Machine-learning estimates, not calculations

When a TiB(001)/HoTl(100) stack is calculated with ML-predicted r²SCAN+rVV10, the ideal work of separation is 3.48 J/m2.
When a MgGeAs₂(001)/CaS(100) stack is calculated with ML-predicted r²SCAN+rVV10, the ideal work of separation is 0.73 J/m2.
We ran ML-predicted r²SCAN+rVV10 on a film of Mo(110) on Sn-terminated Zr₂SnC(0001) (remark: this method has passed no lab check, and failed one on pairs that react) and found that its ideal work of separation is 3.62 J/m2.
When Fd-3m Ge(100) on Fm-3m RbBr(100) is calculated with ML-predicted r²SCAN+rVV10, the ideal work of separation is 0.26 J/m2.
We ran ML-predicted r²SCAN+rVV10 on a CuAl(112̄)/ThRh₃(100) stack and found that its ideal work of separation is 5.23 J/m2.
We ran ML-predicted r²SCAN+rVV10 on a ZrN(100)/Bi₄Te₃(011̄5) stack (remark: this method failed a lab check: work of separation) and found that its ideal work of separation is 1.28 J/m2.
When Fm-3m Co2FeAl(100) on P-3m1 SnSe2(0001) is calculated with ML-predicted r²SCAN+rVV10 (remark: this method failed a lab check: work of separation), the ideal work of separation is 2.76 J/m2.
We ran ML-predicted r²SCAN+rVV10 on an YOF(0001)/PrCuS₂(001) stack and found that its ideal work of separation is 0.45 J/m2.